At the ML-r2SCAN level, Ta15Ge (Pm-3m) shows an estimated electronic band gap of 0.0 eV. According to ML-r2SCAN on a learned potential's paths, Cu migration by the vacancy mechanism in CuV2O6 (P-1) (charge: 2, path: the easiest) has a migration energy ΔE_m of 0.9 eV. According to ML-r2SCAN+rVV10, AsCu2ZnTe3Se (Cm) has a bulk elastic modulus of 56 GPa. At the ML-HSE06 level, monoclinic KGa7Si2F30 (C2/c) shows an estimated electronic band gap of 7.8 eV. According to ML-r2SCAN with HSE06 band edges, an O_i center in triclinic gadolinium magnesium oxide Gd2Mg2O5 (P-1) (in the growth limit that most favours this defect) (remark: further charges may be stable) has a ΔH_f (E_F = E_VBM + E_g/2) of 0.5 eV. According to ML-r2SCAN, an isolated Al solute atom in fcc Zn has a solution energy referenced to the solute's elemental chemical potential of 0.0 eV. According to ML-r2SCAN+rVV10, R-3m KPrTe2(0001) on C2/m TaAs2(20-1) (remark: this method failed a lab check) has a W_sep of 0.4 J m⁻². According to ML-r2SCAN+rVV10, amorphous C76H24 (ρ = 2.624 g/cm³) (remark: a learned potential made the glass) has an elastic modulus of 463 GPa. According to ML-r2SCAN, La7Zn4GaSi7 (Pmm2) has an ω_p of 2.4 eV. According to ML-r2SCAN+rVV10, amorphous N95La5 oxide (remark: a learned potential made the glass) has an elastic modulus of 38 GPa. According to ML-r2SCAN+rVV10, amorphous Zr53Hf32Si15 oxynitride with 48% N (remark: a learned potential made the glass) has an elastic modulus of 151 GPa. According to ML-r2SCAN, amorphous Ge46As28Se26 (remark: a learned potential made the glass) has a total dielectric constant (electronic + ionic) of 20.